Estimates, from a fitted model

For each compound: ML-estimated Debye temperature [kelvins]; ML-estimated enthalpy of formation from the elements [eV/atom]; ML-estimated modulus of rigidity [GPa]
LaGdSSeO 260 -2.98 39.1
Y-Ga-Ni compound Y2GaNi3 320 -0.53 46.5
Nb-Fe-Mo compound Nb7Fe3Mo8 390 -0.08 92
Gd0.72Sm0.28Mn2Ge2 (gadolinium samarium manganese germanide) 340 -0.55 59
Dy2Zr2O7 (dysprosium zirconium oxide) 520 -3.83 92
Zr0.85Ti0.15B12 (zirconium titanium boride) 980 -0.25 196
GeN3 510 0.36 55
Cr1.9Ir0.1GeCo 430 -0.16 82
EuCo3P 320 -0.62 63
Nb0.0824Ta0.9476Se2 (niobium tantalum selenide) 200 -0.91 27.4
La3OAs5 260 -1.69 35.0
As2H6V3OF14 300 -2.13 13.7
PrRuPN 340 -1.16 67
CaSiPb (No. 186) 230 -0.40 24.4
Ca-Os compound Ca7Os3 220 -0.01 21.1
TlAg3SeS 130 -0.20 11.2